Compound & Space group & Theory & Bulk modulus [GPa] \\
\hline
RbCuThTe$_3$ & No. 63 & ML-r2SCAN+rVV10 & 24.9 \\
BiAl(BTe₃)₂ & Ibam, #72 & ML-r2SCAN & 17.2 \\